Crystal, Space group, System, Functional, Remark, Donor level (1+/0) above E_v [eV]
BeSnAsP, #24, Ni_Be, ML-HSE, further charges may be stable, 0.1